Approximate values from a learned model for materials that may not exist (not first-principles results)

| formula | symmetry | functional | static relative permittivity |
|---|---|---|---|
| MgCd$_{4}$Be$_{3}$Te$_{8}$ | P$\bar{4}$, tetragonal | ML-r2SCAN and r2SCAN+rVV10 | 9.7 |